Estimated by a model fitted to DFT

- rutile TiO2, substitutional S on the O sublattice paired with a N atom at an interstitial site: ML-estimated HSE06 (remark: shallow levels aren't counted) thermodynamic charge transition level (0/-1) from the valence band 2.04 eV
- Hf0.5Zr0.5O2 in hafnia's polar orthorhombic form, with Hf and Zr in alternate (001) planes, complex of substitutional Ta on the Hf sublattice and a Zr interstitial: surrogate HSE06 (remark: shallow levels aren't counted) transition level below conduction band (+1/0) 1.23 eV
- polar orthorhombic HfO2 [Pca21], Y substituting for Hf immediately neighbouring substitutional Sn on the Hf site: ML-HSE06 (remark: shallow levels aren't counted) energy of the +1/0 transition above the valence band top 0.49 eV
- InGaZnO4 [P2/m], nearest-neighbor pair of Ga at a Zn site and Ca in place of one Zn atom, an ordered alloy: estimated HSE06 binding energy (attraction positive) for Ca_Zn(0) + Ga_Zn(+1) → Ca_Zn–Ga_Zn(+1) 0.06 eV